Sc₂RuSbO₆ (P2₁/c) was studied in ML-DFT-r2SCAN (remark: without LO-TO splitting), where its ω$_{max}$(Γ) equals 678 cm^-1.
RaBa$_{3}$Al$_{8}$O$_{16}$ (I4$_{1}$/a) was studied in ML-DFT-r2SCAN (remark: without LO-TO splitting), where its ω$_{max}$(Γ) equals 933 cm^-1.
zinc silicon arsenide (I$\bar{4}$2d) was studied in ML-DFT-r2SCAN (remark: without LO-TO splitting), where its ω$_{max}$(Γ) equals 403 cm^-1.
Zn$_{28}$Cu$_{5}$Pb$_{15}$ (C2/m) was studied in ML-DFT-r2SCAN (remark: without LO-TO splitting), where its ω$_{max}$(Γ) equals 219 cm^-1.
lutetium pyrosilicate (C2/m) was studied in ML-DFT-r2SCAN (remark: without LO-TO splitting), where its ω$_{max}$(Γ) equals 1104 cm^-1.
Within ML-DFT-r2SCAN, SrCaGe$_{2}$P$_{4}$ (I$\bar{4}$) (remark: without LO-TO splitting) is found to have an ω$_{max}$(Γ) of 385 cm^-1.
Within ML-r²SCAN+rVV10, AlInSbP (Fddd) (remark: without LO-TO splitting) is found to have an ω$_{max}$(Γ) of 416 cm^-1.
CaMn$_{3}$Ga$_{3}$SiO$_{12}$ (P2$_{1}$/c) was studied in ML-r²SCANh (remark: without LO-TO splitting), where its ω$_{max}$(Γ) equals 943 cm^-1.
Ba$_{3}$Rh (Cmcm) was studied in ML-DFT-r2SCAN (remark: without LO-TO splitting), where its ω$_{max}$(Γ) equals 116 cm^-1.
Within ML-DFT-r2SCAN, Ca$_{9}$In$_{6}$Se$_{20}$ (Pmmm) (remark: without LO-TO splitting) is found to have an ω$_{max}$(Γ) of 263 cm^-1.
InAlRuO$_{6}$ (P$\bar{3}$1c) was studied in ML-DFT-r2SCAN (remark: without LO-TO splitting), where its ω$_{max}$(Γ) equals 749 cm^-1.
Within ML-r²SCAN+rVV10, RbFe2Se3 (Cmcm) (remark: without LO-TO splitting) is found to have an ω$_{max}$(Γ) of 316 cm^-1.
Li$_{2}$BeCO$_{4}$ (Pc) was studied in ML-DFT-HSE06 (remark: without LO-TO splitting), where its ω$_{max}$(Γ) equals 1362 cm^-1.
Within ML-DFT-r2SCAN, Zr$_{3}$BMoP$_{6}$N (Cmmm) (remark: without LO-TO splitting) is found to have an ω$_{max}$(Γ) of 900 cm^-1.
Sc6Ge10O29 (C2) was studied in ML-DFT-r2SCAN (remark: without LO-TO splitting), where its ω$_{max}$(Γ) equals 910 cm^-1.
Within ML-DFT-r2SCAN, Ag$_{2}$MgCl$_{4}$ (Pbam) (remark: without LO-TO splitting) is found to have an ω$_{max}$(Γ) of 300 cm^-1.